Approximate values from a learned model for possibly hypothetical materials (not first-principles results):

Compound  Space group  System  Functional  Remark  Result
Sc0.42Ta0.33Mg0.25O1.7 glass  -  -  ML-r2SCAN with HSE06's shift  a learned potential made the glass; this method failed a lab check  predicted Tauc gap energy E_T 5.06 eV
Ca2NbVS6  Ima2  -  ML-r2SCAN+U  -  electron effective mass 1.58 m_e
Ba2Ti2V2O9  I4mm  -  ML-GW (G₀W₀@r2SCAN)  -  predicted E_g 1.15 eV
PbGeO4  P2/c  -  ML-r2SCAN, quasi-harmonic to first order  -  direction-averaged linear expansion coefficient α_L(300 K) computed with the r2SCAN functional 6.5 ×10⁻⁶ K⁻¹
Cs2EuAg9Cl4F3  I4/mmm  -  ML-r2SCAN  -  predicted E_g 0.00 eV
MnCr6VTe12  P312  -  ML-r2SCAN  -  shear modulus μ 26.3 GPa
Mg2PN3(100)/SiS2(100) heterojunction  -  -  ML-r2SCAN+rVV10 with HSE06 band edges  -  E_v(Mg2PN3) - E_v(SiS2) 2.57 eV
Ba7MgHf8O24  I4mm  neutral O vacancy defect (Vac_O), O-rich  ML-r2SCAN  -  defect formation energy 6.89 eV
hafnium zirconium oxynitride glass (Hf0.84Zr0.16O1.854N0.098)  -  -  ML-r2SCAN  a learned potential made the glass  static relative permittivity 20.7
VBiS4  P-6m2  -  ML-HSE06  -  predicted E_g 0.50 eV
non-crystalline Zr0.85P0.08B0.07  -  -  ML-r2SCAN  a learned potential made the glass  formation energy relative to the pure elements -0.21 eV atom⁻¹
Si0.49Hf0.33Al0.18O1.91 glass  -  -  ML-r2SCAN+rVV10  a learned potential made the glass  mass density (ρ) 4.63 g/cm^3
Zr5Fe2Cu3Ge10  Ibam  -  ML-r2SCAN  -  predicted E_g 0.00 eV
InTl4F13  I-4  -  ML-r2SCAN  -  bulk modulus 74 GPa
Al0.4Y0.3Si0.3O1.65 glass  -  -  ML-HSE06  a learned potential made the glass  predicted gap with tail states 5.57 eV
Pm-3m Ti3AlC(110) on Fm-3m LiCl(100)  -  -  ML-r2SCAN+rVV10  this method failed a lab check  W_sep 0.82 J m⁻²